Approximate values: calculated results with some random noise added.

Q: What is the approximate r²SCAN (+1/0) level relative to the valence band maximum for Re on W's site next to a vacancy of S in 2H-WS2 (P63/mmc)? A: about -0.1 eV.
For the Ru grain boundary on (10-11) with interstitial hole 2 occupied by C, the segregation energy per defect expected from approximate LDA (Quantum ESPRESSO, on a learned potential's structure, mesh ang: 32) is -0.57 eV.
Within the approximate r²SCAN approximation, the upper bound on the 3D migration barrier for interstitial B (B_i) diffusion in Si3N4 (P63/m, no. 176, β-phase, charge state -1) takes the value 1.23 eV.
If approximate r²SCAN+rVV10 with HSE06 band edges is used for RuSe2(100) (Pa-3) on a BaZrO3(100) (Pm-3m) substrate, the resulting E_c(RuSe2) - E_c(BaZrO3) is about -3.0 eV.
With approximate r²SCAN+rVV10, the work of separation W_sep for F-43m CdSe(110) on P42/nmc ZrO2(100) is 0.6 J/m^2.
[approximate HSE06] The pair binding energy (N_O^-1 + W_In^+2 → (N_O–W_In)^+1, energy released on pairing) for the (W_In–N_O) defect complex in InGaZnO4 (P2/m, no. 10, ordered alloy structure) is about 1.64 eV.
In this work, the (0/-1) level relative to the valence band maximum for Hf_Y in bixbyite Y2O3 at the approximate HSE06 level is 5.86 eV.
Checked the approximate HSE06 pair binding energy (neutral defects, energy released on pairing) for the (Si_Al–Si_Al) defect complex in theta-Al2O3 and got 1.69 eV.
The approximate HSE06 number for the highest solute-jump saddle-point energy E_sp of the Ti–vacancy pair moving on the Zn sublattice in ZnS (F-43m, no. 216, zinc-blende, charge state 0) is about 1.0 eV.
The E_c(BiBrTe) - E_c(BiTeBr) for a bilayer with BiBrTe on top of BiTeBr, according to approximate r²SCAN+rVV10 with HSE06 band edges, is about 0.74 eV.
Within approximate HSE06 with spin–orbit coupling, the E_c(Si) - E_c(Si0.75Ge0.25) for the junction between Si1−xGex (x = 0.25) and Si grown on Si(001) comes to about -0.2 eV.
The approximate HSE06 value of the (+3/+1) level relative to the valence band maximum for the (V_P–N_P) defect complex in InP is 0.5 eV.
With the approximate HSE06 functional, the E_v(Si) - E_v(Si0.75Ge0.25) for the interface of Si on Si0.75Ge0.25(001) (remark: the alloy is an ordered stand-in) works out to 0.0 eV.
For Bi_Ge or Bi_Si at the Si0.5Ge0.5/Si(001) interface (1.69 x 10^14 cm^-2) (remark: the alloy is an ordered stand-in), approximate HSE06 gives the segregation energy from bulk Si0.5Ge0.5 as about -0.05 eV.
